1. trigonal InGaF$_{6}$ (P$\bar{3}$1c, no. 163): ML-r²SCAN static dielectric constant 6.01
2. monolayer WS2 on Ti3C2Cl2: ML-r²SCAN+rVV10 with HSE06 band edges (remark: this method failed a lab check) electron barrier 0.83 eV
3. non-crystalline Al$_{0.71}$Ti$_{0.22}$Si$_{0.07}$O$_{1.65}$: an ML model of a learned potential density 3.20 g/cm³
4. trigonal CaTiSO$_{6}$ (P$\bar{3}$1c, no. 163): ML-r²SCAN formation energy -2.51 eV/atom